Rough figures, taken from calculations and perturbed at random.

Going by approximate r2SCAN meta-GGA, the lowest obtained energy ΔE_min at 4.97 Å defect spacing and charge +2, measured from the closest-pair configuration for a complex of fluorine substituting for oxygen and germanium substituting for yttrium in C-type Y2O3 should be 0.70 eV.
The table lists the approximate HSE06 hybrid DFT 2D migration barrier in the (1 0 0) plane for carbon diffusing interstitially in ZrO2 (P21/c, monoclinic, 2- charge state) as 2.1 eV.
If approximate r2SCAN (VASP, on a learned potential's structure, cutoff ev: 450, mesh ang: 32, semicore: True) is used for a Σ5(310) grain boundary in Mo with substitutional S at the loose site, the resulting grain boundary segregation energy per defect is -2.20 eV.
Approximate HSE06 hybrid DFT (+1/0) thermodynamic transition level above the valence band edge for a complex of nitrogen substituting for selenium and a selenium monovacancy in 2H-WSe2 (P63/mmc): about 1.00 eV.
For the conduction band step from the substrate to the film for the cubic ZnS(110)/orthorhombic Ca3SiO(001) heterointerface, the approximate r2SCAN+rVV10 with HSE06 band edges value is about -0.11 eV.
For a system consisting of a complex of nitrogen substituting for oxygen and yttrium substituting for zirconium in zircon (ZrSiO4), the approximate PBE0 (0/-1) thermodynamic transition level above the valence band edge is 2.6 eV.
Within the approximate r2SCAN+rVV10 with HSE06 band edges approximation, the valence band step from the top layer to the bottom layer for a BiTeBr/phosphorene van der Waals heterostructure (remark: unreliable, as it has next to no gap; this method failed a lab check: barrier for holes) takes the value 1.32 eV.
Question: For Fm-3m HfO2(110) on Fddd Sc2S3(001), what is the conduction band step from the substrate to the film in approximate r2SCAN+rVV10 with HSE06 band edges? Answer: about 2.0 eV.
Approximate HSE06+SOC puts the bulk-to-site segregation energy for Ga substituting for Si in atomic plane 2 of the interface between amorphous Ti0.50(Si,Ge)0.50 and Si0.5Ge0.5 (site 2, coordinated by 2 Ge and 2 Si, sample 3) at -0.82 eV.
According to approximate HSE06 hybrid DFT, the interfacial segregation energy relative to bulk AlN for the Mg-on-Al or Mg-on-Ga substitutional defect at the interface of AlN on (0001) GaN (at a coverage of 2.85 × 10¹⁴ atoms cm⁻²) equals about -0.12 eV.
The approximate r2SCAN+rVV10 with HSE06 band edges value of the valence band step from the top layer to the bottom layer for PbI2 on Mo0.75W0.25S2 (remark: this method failed a lab check: barrier for holes) is about 0.83 eV.
Q: What is the approximate r2SCAN+rVV10 with HSE06 band edges valence band step from the top layer to the bottom layer for ScOBr on MoSe2 (remark: this method failed a lab check: barrier for holes)? A: about 2.4 eV.
